crystal  theory  remark  electron barrier [eV]
IrTe$_{2}$–ML PtS$_{2}$ interface  ML-r2SCAN+rVV10 with HSE06 band edges  this method failed a lab check  0.86